Values estimated by a neural network (not calculations)

* hexagonal In₂Se₃(10-10)/trigonal BaMg₂P₂(10-11): ML-r²SCAN+rVV10 (remark: this method failed a lab check) work of separation 0.67 J/m²
* hexagonal TiMn₇ (P-6m2, #187): ML-PBEsol with spin–orbit coupling phonon-limited resistivity at 300 K 97 μΩ cm
* triclinic FeHf₂O₅ (P1, #1): ML-r²SCAN+U bulk modulus 179 GPa
* Mg(0001) on rutile-type SiO₂(110): ML-r²SCAN+rVV10 with HSE06 band edges electron barrier 2.87 eV
* a-Se₄₉S₂₉Sb₂₂: an ML model of a learned potential density 4.29 g/cm³
* NaScO2 (P21): ML-r²SCAN mean lattice thermal conductivity with one isotope of each element at 300 K by the Boltzmann equation in r2SCAN 5.7 W/(m K)
* I-42d CuBS2(101) on P63mc CdS(11-20): ML-r²SCAN+rVV10 (remark: this method failed a lab check) work of separation 0.72 J/m²
* YTiSbO6 (Pca21): ML-r²SCAN hole mass 5.6 m_e